Estimates for ideal, clean interfaces

1. orthorhombic ZrGe₂(001)/cubic ScSb(100) interface: estimated r2SCAN+rVV10 work of separation W_sep 1.2 J/m2
2. fcc Rh(100)/fcc Pd(111) interface: estimated r2SCAN+rVV10 work of separation W_sep 4.3 J/m2
3. hexagonal VB₂(101̄2)/Pu2C3-type Y₂C₃(100) interface: estimated r2SCAN+rVV10 work of separation W_sep 3.5 J/m2
4. I-42d CuGaSe2(110) on F-43m GaP(110): estimated r2SCAN+rVV10 work of separation W_sep 1.6 J/m2
5. Pm-3m TmTl(111) on P-3m1 MgBe2N2(0001): estimated r2SCAN+rVV10 (remark: this method failed a lab check: work of separation) work of separation W_sep 1.2 J/m2
6. orthorhombic Ca₂Ge(100)/cubic CdTe(100) interface: estimated r2SCAN+rVV10 work of separation W_sep 1.1 J/m2
7. trigonal Ta₂C(011̄1)/hexagonal Pr(0001) interface: estimated r2SCAN+rVV10 work of separation W_sep 2.7 J/m2
8. Ce(111) on LaPO4(001) (monazite structure): estimated r2SCAN+rVV10 (remark: this method failed a lab check: a work of adhesion's change between two substrates) work of separation W_sep 1.2 J/m2
9. perovskite LaRhO₃(100)/cubic Rb₂S(110) interface: estimated r2SCAN+rVV10 work of separation W_sep 1.1 J/m2
10. D0a TaNi₃(010)/CsCl-type HoHg(100) interface: estimated r2SCAN+rVV10 work of separation W_sep 3.9 J/m2
11. hexagonal AuSn(0001)/D022 NbGa₃(001) interface: estimated r2SCAN+rVV10 work of separation W_sep 2.3 J/m2
12. RuAl(110)/W₅Si₃(101) interface: estimated r2SCAN+rVV10 (remark: this method has passed no lab check, and failed one on pairs that react) work of separation W_sep 4.3 J/m2
13. cubic HfN(100)/orthorhombic KO(010) interface: estimated r2SCAN+rVV10 (remark: this method failed a lab check: work of separation) work of separation W_sep 0.9 J/m2
14. trigonal Sc₂C(011̄1)/monoclinic HgCdO₂(100) interface: estimated r2SCAN+rVV10 (remark: this method failed a lab check: work of separation) work of separation W_sep 5.9 J/m2
15. rock-salt ThP(100)/hexagonal MnBi(101̄0) interface: estimated r2SCAN+rVV10 work of separation W_sep 1 J/m2
16. In(101)/Al-terminated Nb₂AlC(0001) interface: estimated r2SCAN+rVV10 (remark: this method has passed no lab check, and failed one on pairs that react) work of separation W_sep 1.8 J/m2
17. hexagonal Re(101̄0)/orthorhombic TcP₃(100) interface: estimated r2SCAN+rVV10 (remark: this method failed a lab check: work of separation) work of separation W_sep 3.8 J/m2
18. hexagonal BaAgP(0001)/trigonal BaMg₂P₂(0001) interface: estimated r2SCAN+rVV10 work of separation W_sep 0.7 J/m2
19. orthorhombic Nb₃B₄(101)/rhombohedral HgIn(011̄2) interface: estimated r2SCAN+rVV10 work of separation W_sep 2.4 J/m2
20. Pbam Ru5Si3(010) on Pmc21 AlGaN2(010) [wurtzite (10-10)]: estimated r2SCAN+rVV10 (remark: this method failed a lab check: work of separation) work of separation W_sep 2.3 J/m2
21. cubic CoAl(110)/B20 PdGa(110) interface: estimated r2SCAN+rVV10 work of separation W_sep 3.2 J/m2
22. Pmn21 Cu3PSe4(010) on P63/m Sr3GaN3(0001): estimated r2SCAN+rVV10 work of separation W_sep 1.1 J/m2
23. cubic NiAl(110)/tetragonal CuInSe₂(110) interface: estimated r2SCAN+rVV10 (remark: this method failed a lab check: work of separation) work of separation W_sep 1.3 J/m2
24. hexagonal YB₂(101̄0)/hexagonal Zr₅Al₃C(101̄1) interface: estimated r2SCAN+rVV10 work of separation W_sep 4.6 J/m2
25. Au(001)/Y₂SiO₅(001) interface: estimated r2SCAN+rVV10 (remark: this method failed a lab check: a work of adhesion's change between two substrates) work of separation W_sep 0.9 J/m2
26. Fm-3m HoTe(100) on I-4 ZnIn2Te4(100): estimated r2SCAN+rVV10 (remark: this method failed a lab check: work of separation) work of separation W_sep 0.7 J/m2
27. cubic ZrB₁₂(110)/cubic HfW₂(100) interface: estimated r2SCAN+rVV10 work of separation W_sep 5.4 J/m2
28. hexagonal Tm(101̄1)/orthorhombic Cu₃Ge(001) interface: estimated r2SCAN+rVV10 work of separation W_sep 3.1 J/m2
29. bcc Na(100)/hexagonal Ru(101̄0) interface: estimated r2SCAN+rVV10 work of separation W_sep 1.8 J/m2
30. rhombohedral ZnPdF₆(0001)/SiO₂(101) (I4̄2d) interface: estimated r2SCAN+rVV10 work of separation W_sep 1.3 J/m2
31. Fd-3m YPt2(111) on Fm-3m Co2FeSi(111): estimated r2SCAN+rVV10 work of separation W_sep 3.6 J/m2
32. antiperovskite Ti₃InN(100)/cubic AlAs(110) interface: estimated r2SCAN+rVV10 (remark: this method failed a lab check: work of separation) work of separation W_sep 2 J/m2